Output of a DFT surrogate for possibly hypothetical materials (not first-principles results):

When a neutral Sn monovacancy in cubic Sr$_3$SnN (No. 221) (Sn-rich) is calculated with ML-r2SCAN, the defect formation energy is 1.58 eV.

When rhombohedral La$_2$Sc$_3$Mn$_2$Zn$_2$Ni$_9$ (No. 160) is calculated with ML-r2SCAN, the estimated band gap is 0.00 eV.

When YCu2 on GaAs(110) is calculated with ML-r2SCAN with HSE06 band edges (remark: this method failed a lab check), the electron barrier is 0.48 eV.

We ran ML-r2SCAN on orthorhombic La$_5$InCoSnPb$_5$ (No. 44) and found that its plasma frequency is 1.67 eV.